# Estimates from a network trained on simulations for known or invented materials

ML-r2SCAN gives NiIrPt6 (I4/mmm) an ε_2^inter(1.25 eV) of 50.5.
ML-r2SCAN gives MgNb22Ge2Rh2W10 (I4/mmm) an ε_2^inter(1.25 eV) of 46.6.
ML-r2SCAN gives Sr3Rh2Al9 (Immm) an ε_2^inter(1.25 eV) of 26.1.
ML-r2SCAN gives HfMn3S6 (P6322) an ε_2^inter(1.25 eV) of 5.85.
ML-r2SCAN+rVV10 predicts that Sc4SbTe3 (I4/mmm) has an ε_2^inter(1.25 eV) of 3.72.
ML-r2SCAN gives Ba2SrLaSi6Ni2 (P-42m) an ε_2^inter(1.25 eV) of 17.2.
ML-r2SCAN predicts that TaV (Fd-3m) has an ε_2^inter(1.25 eV) of 36.9.
ML-r2SCAN gives Ta6BRh5 (Immm) an ε_2^inter(1.25 eV) of 29.9.